Surrogate-model predictions

{"formula": "3C-SiC", "sg": "F-43m", "case": "nearest-neighbor pair of a silicon vacancy and substitutional platinum on the carbon sublattice", "xc": "estimated HSE06", "remark": "shallow levels aren't counted", "ε(+2/+1) referenced to the valence band edge [eV]": 0.72}
{"formula": "HfZrO4", "sg": "Pc", "case": "Sc_Hf substitution paired with a missing Zr atom, an ordered alloy", "xc": "estimated HSE06", "remark": "shallow levels aren't counted", "-1/-2 charge-state transition energy above the VBM [eV]": 1.82}
{"formula": "wurtzite ZnO", "case": "N on O's site next to interstitial Ni", "xc": "surrogate HSE06", "binding energy (Fermi level at the valence band's top) [eV]": -0.98}
{"formula": "m-HfO2", "case": "Si on O's site next to interstitial Na", "xc": "ML-predicted HSE06", "binding energy in the neutral charge state [eV]": 2.8}
{"formula": "hexagonal La2O3", "case": "Br on the O sublattice and the Ni_i defect side by side", "xc": "surrogate HSE06", "E_B (neutral) [eV]": 0.5}
{"formula": "Si3N4", "sg": "P63/m", "case": "interstitial antimony diffusion, β-phase, charge -1", "xc": "surrogate r2SCAN", "activation energy for migration [eV]": 0.31}
{"formula": "rutile (TiO2)", "case": "Cl_O-Be_i complex", "xc": "estimated HSE06", "remark": "shallow levels aren't counted", "+3/+2 ionization level above the VBM [eV]": 3.14}
{"formula": "β-Ga2O3", "case": "antimony on the gallium site next to a lithium atom at an interstitial site", "xc": "ML-estimated HSE06", "remark": "shallow levels aren't counted", "(+3/+1) level measured from the valence band maximum [eV]": 2.97}
{"formula": "ZnS", "sg": "F-43m", "case": "Co migration by the interstitial mechanism, zinc-blende, charge 0", "xc": "ML-estimated HSE06", "energy barrier for diffusion (excluding formation) [eV]": 0.4}
{"formula": "zinc-blende SiGe", "sg": "F-43m", "case": "B on Ge's site next to interstitial Fe, an ordered alloy", "xc": "ML-estimated HSE06", "neutral-state association energy [eV]": 1.03}
{"formula": "wurtzite GaN", "case": "complex of one Nb atom in place of a host Ga atom and one Hf atom in place of a host Ga atom at nearest-neighbour separation", "xc": "ML-HSE06", "remark": "shallow levels aren't counted", "transition level for +2/+1 relative to the VBM [eV]": 2.12}
{"formula": "α-quartz SiO2", "case": "complex of B substituting for Si and As at a site normally held by Si at nearest-neighbour separation", "xc": "ML-predicted HSE06", "binding energy evaluated at mid-gap [eV]": 1.44}
{"formula": "cubic CdTe", "case": "W on Cd's site next to interstitial F", "xc": "ML-HSE06", "stabilization energy of the pair in W_Cd(+1) + F_i(-1) → W_Cd–F_i(0) [eV]": 0.47}
{"formula": "silicon", "case": "complex of a C atom at an interstitial site and an extra, interstitial Cl atom", "xc": "ML-estimated HSE06", "complex binding energy for total charge +1 [eV]": 1.6}
{"formula": "wurtzite AlN", "case": "Fe_Al-Y_Al pair", "xc": "estimated HSE06", "binding energy (attraction positive) for Fe_Al(0) + Y_Al(0) → Fe_Al–Y_Al(0) [eV]": 0.09}
{"formula": "Y3Al5O12", "sg": "Ia-3d", "case": "Sb atom at an interstitial site in the -1 charge state, garnet", "xc": "estimated r2SCAN", "migration enthalpy [eV]": 0.74}
{"formula": "2H-MoS2", "case": "complex of As in place of one S atom and La substituting for Mo", "xc": "ML-predicted HSE06", "remark": "shallow levels aren't counted", "transition level above valence band (+1/0) [eV]": 0.1}
{"formula": "tetragonal SrTiO3", "sg": "I4/mcm", "case": "Zr occupying one Sr site adjacent to a single La atom replacing Sr", "xc": "ML-predicted HSE06", "binding energy with pair and constituents neutral [eV]": -0.1}
{"formula": "bcc Ta", "case": "H substituting Ta and migrating via a Ta vacancy", "xc": "estimated r2SCAN", "rate-limiting migration barrier [eV]": 0.8}
{"formula": "orthorhombic Si2N2O", "case": "Ru(i) with charge +1", "xc": "estimated r2SCAN", "activation energy for migration [eV]": 0.64}
{"formula": "zinc-blende GaAs", "case": "Hf_Ga-Se_As complex", "xc": "ML-predicted HSE06", "binding energy of the neutral pair [eV]": 0.14}
{"formula": "θ-Al2O3", "case": "nearest-neighbor pair of substitutional Te on the O sublattice and a F_O substitution", "xc": "estimated HSE06", "binding energy (positive if they attract) (F_O(+1) + Te_O(+1) → F_O–Te_O(+2)) [eV]": -0.04}
{"formula": "zinc-blende InP", "sg": "F-43m", "case": "Hf on In's site next to interstitial vanadium (V, which isn't a vacancy)", "xc": "surrogate HSE06", "binding energy E_b for Hf_In^1+ + vanadium_i^0 → (Hf_In-vanadium_i)^1+ (positive if bound) [eV]": 0.22}
{"formula": "monoclinic ZrO2", "case": "complex of an extra, interstitial N atom and a Na_i interstitial", "xc": "ML-predicted HSE06", "remark": "shallow levels aren't counted", "E_C − ε(+2/0) [eV]": 2.92}